1. β-Al0.5In0.25Ga1.25O3/β-YGaO3 on β-Ga2O3(−201): an ML model of a dielectric-dependent hybrid+SOC (remark: this method failed a lab check) VBM of the first layer relative to the second layer 0.18 eV
2. MgSiSc2O6(010) surface (space group P21/c), from the bulk band edges: ML-r2SCAN+U ionization energy 7.32 eV
3. Al4Ga8Sb3As9 (space group I-42m): ML-r2SCAN ε∞ (r2SCAN) 11.2
4. Al0.4375Ga0.5625As/Al0.3125Ga0.6875P, strained to GaP (110): ML-HSE06+SOC (remark: this method failed a lab check) CBM of the second layer relative to the first layer 0.19 eV
5. PdNa2Br6 (space group P21/c): ML-r2SCAN+rVV10 mh 3.14 m_e
6. Cu(001)/Sr-terminated SrZrO3(010) (orthorhombic perovskite structure) stack: ML-r2SCAN+rVV10 (remark: this method failed a lab check) work of separation (WoS) 1.00 J/m2
7. CaZrN2 (space group I422): ML-r2SCAN ε∞ (r2SCAN) 7.38
8. ScInO3 (space group Pnma): ML-r2SCAN elastic shear modulus 74 GPa
9. a-S0.85Ga0.08Ge0.07: an ML model of a learned potential density 2.27 g/cm3
10. Zr6Al2P (space group P-62m): ML-r2SCAN K0 116 GPa
11. β-Al0.75In0.25GaO3/β-Al1.25In0.25Ga0.5O3, strained to β-Al0.25Ga1.75O3 (001): an ML model of a dielectric-dependent hybrid+SOC (remark: this method failed a lab check) VBM of the first layer relative to the second layer 0.19 eV
12. Sc3FeC4 on InP(110): ML-r2SCAN interfacial energy -0.24 J/m2
13. Al4GeSb2Te (space group I-42m): ML-r2SCAN+rVV10 r2SCAN-BTE orientationally averaged lattice thermal conductivity at 300 K in the isotopically pure limit 30.6 W m⁻¹ K⁻¹
14. InAs0.5Sb0.5/Al0.8125Ga0.1875Sb on InP(001): ML-HSE06+SOC (remark: this method failed a lab check) CBM of the second layer relative to the first layer 0.73 eV
15. TaTiC2 (space group Pmmn), neutral vacancy on the C sublattice (V_C), C-rich regime: ML-r2SCAN formation enthalpy 0.52 eV
16. NaTa3O8 (space group C2/c), Na and Ta on each other's sites, charge: 0: ML-r2SCAN site-exchange energy for two neighboring atoms 3.28 eV